MgZn$_2$P$_6$O$_{18}$ (Pbcn) / ML-DFT-r2SCAN / ε$_∞$ (r2SCAN): 2.6
C15H16N2 (P-1) / ML-DFT-HSE06 / ion-clamped dielectric constant: 2.9
ZnSi$_6$ON$_8$ (Imm2) / ML-DFT-r2SCAN / ε$_∞$ (r2SCAN): 4.0
SrPtSeO$_6$ (P312) / ML-DFT-r2SCAN / ion-clamped dielectric constant: 4.3